| Compound | Symmetry | System | Functional | Remark | Result |
|---|---|---|---|---|---|
| BaSmScO4 | Cmc21 | - | ML-r2SCAN | - | hole mass 3.2 m_e |
| HgZnS2 | Pmn21, no. 31 | zinc-site nickel | ML-HSE06 | further charges may be stable | transition level above valence band (+1/0) 0.02 eV |
| SrMgO2 | R-3m, no. 166 | (01-12)-oriented surface | ML-r2SCAN | - | ionization energy 3.67 eV |
| HPrTe4 | P4/nbm, no. 125 | (001)-oriented surface | ML-r2SCAN | 4f levels left out | ionization energy 4.93 eV |
| H8C6S2N3O4 | P-1, no. 2 | - | ML-r2SCAN+rVV10 | - | predicted band gap 2.61 eV |
| V2AsPO10 | P63 | - | ML-r2SCAN | - | mean lattice thermal conductivity with one isotope of each element at 300 K by the Boltzmann equation in r2SCAN 3.6 W/(m K) |
| CsRb3K2F6 | C2/m | - | ML-evGW0 | - | predicted band gap 10.47 eV |
| amorphous Y60P30Cr10 | - | - | ML-r2SCAN | a learned potential made the glass | formation energy -0.80 eV/atom |
| Sr2Ca2Ni3C5 | C2/m, no. 12 | (20-1)-oriented surface | ML-r2SCAN | - | work function 2.67 eV |
| ZrCd2 | I4/mmm, no. 139 | (001)-oriented surface | ML-r2SCAN+rVV10 | - | surface energy 1.11 J/m2 |
| RbCa6Mg3AgO11 | Cm, no. 8 | (110)-oriented surface | ML-r2SCAN | - | ionization energy 3.76 eV |
| PbWO4(001) covered by Nb(110) | - | - | ML-r2SCAN+rVV10 with HSE06 band edges | - | electron barrier 1.23 eV |